Surrogate-model predictions

At the estimated r2SCAN+rVV10 level, orthorhombic Sb2Se3(101)/tetragonal AgLaOS(001) shows a work of separation of 0.68 J/m².
At the estimated r2SCAN+rVV10 level, rhombohedral BaGeF6(10-10)/SiO2(110) (I-42d) shows a work of separation of 1.13 J/m².
At the estimated r2SCAN+rVV10 level, Cu(001) on ThO2(110) (fluorite structure) (remark: this method failed a lab check: a work of adhesion's change between two substrates) shows a work of separation of 1.03 J/m².
According to estimated r2SCAN+rVV10, cubic Na2S(110)/cubic Mg2Sn(110) has a work of separation of 1.1 J/m².
According to estimated r2SCAN+rVV10, K(110)/Ta-terminated Ta2B(001) (remark: this method has passed no lab check, and failed one on pairs that react) has a work of separation of 1.14 J/m².
According to estimated r2SCAN+rVV10, hexagonal LiO(11-20)/rhombohedral Sr3P2O8(01-12) has a work of separation of 1.4 J/m².
According to estimated r2SCAN+rVV10, P63/mmc Pt2Si3(10-10) on I4/mcm CuAl2(101) has a work of separation of 2.29 J/m².
According to estimated r2SCAN+rVV10, hexagonal Ti2InN(0001)/tetragonal TiSb2(101) has a work of separation of 3.45 J/m².
According to estimated r2SCAN+rVV10, PbFCl-type BaHCl(001)/orthorhombic RuAs2(010) has a work of separation of 0.34 J/m².
At the estimated r2SCAN+rVV10 level, P42/mnm TaO2(101) on I-42d SiO2(101) (remark: this method failed a lab check: work of separation) shows a work of separation of 2.7 J/m².
According to estimated r2SCAN+rVV10, orthorhombic HfSi2(021)/rhombohedral GaF3(01-12) (remark: this method failed a lab check: work of separation) has a work of separation of 0.64 J/m².
According to estimated r2SCAN+rVV10, Nb(110)/LiGaO2(010) (remark: this method failed a lab check: a work of adhesion's change between two substrates) has a work of separation of 2.47 J/m².
According to estimated r2SCAN+rVV10, monoclinic AlNbO4(110)/TiO2(101) (I41/amd) has a work of separation of 0.95 J/m².
According to estimated r2SCAN+rVV10, Pnnm Pd2B(101) on I41md NbAs(001) has a work of separation of 3.85 J/m².
At the estimated r2SCAN+rVV10 level, cubic DyH2(111)/CrB-type NiB(111) shows a work of separation of 2.47 J/m².
According to estimated r2SCAN+rVV10, hexagonal Ru(0001)/orthorhombic Y4C5(010) has a work of separation of 3.65 J/m².
At the estimated r2SCAN+rVV10 level, chalcopyrite CuBS2(101)/rhombohedral GaF3(01-12) shows a work of separation of 0.65 J/m².
According to estimated r2SCAN+rVV10, cubic RhSi(111)/hexagonal Cr2AlC(0001) has a work of separation of 4.49 J/m².
According to estimated r2SCAN+rVV10, rhombohedral AlF3(01-12)/cubic Sc2O3(100) has a work of separation of 1.65 J/m².
At the estimated r2SCAN+rVV10 level, Al(001)/TaB(111) (remark: this method has passed no lab check, and failed one on pairs that react) shows a work of separation of 3.45 J/m².
According to estimated r2SCAN+rVV10, hexagonal Hf5Ge3(10-10)/orthorhombic CsPbBr3(010) (remark: this method failed a lab check: work of separation) has a work of separation of 1.81 J/m².
At the estimated r2SCAN+rVV10 level, orthorhombic RbO(001)/tetragonal CuGaS2(110) shows a work of separation of 0.31 J/m².
At the estimated r2SCAN+rVV10 level, orthorhombic SiS2(100)/rhombohedral InBO3(10-11) shows a work of separation of 0.28 J/m².
According to estimated r2SCAN+rVV10, hexagonal V2AlC(0001)/orthorhombic Cd2GeAs4(001) (remark: this method failed a lab check: work of separation) has a work of separation of 2.65 J/m².
According to estimated r2SCAN+rVV10, hexagonal YCu5(11-21)/cubic LaSn3(110) has a work of separation of 2.23 J/m².
According to estimated r2SCAN+rVV10, hexagonal TaSi2(10-11)/trigonal Ta2C(10-10) has a work of separation of 5.21 J/m².
According to estimated r2SCAN+rVV10, cubic DyH2(111)/ZrSi2-type HfGe2(010) has a work of separation of 2.28 J/m².
According to estimated r2SCAN+rVV10, L12 CuAu3(111)/α-BiNbO4(010) (remark: this method failed a lab check: work of separation) has a work of separation of 0.54 J/m².
According to estimated r2SCAN+rVV10, TaN(10-10) (P-6m2)/cubic Ca(100) has a work of separation of 2.11 J/m².
According to estimated r2SCAN+rVV10, P6/mmm NbB2(10-11) on Fm-3m CdF2(110) (remark: this method failed a lab check: work of separation) has a work of separation of 1.18 J/m².
At the estimated r2SCAN+rVV10 level, Cu(111)/TiAl-terminated Ti3AlC(111) (remark: this method has passed no lab check, and failed one on pairs that react) shows a work of separation of 3.69 J/m².
According to estimated r2SCAN+rVV10, rhombohedral Ni3C(11-23)/hexagonal Mg(0001) has a work of separation of 2.88 J/m².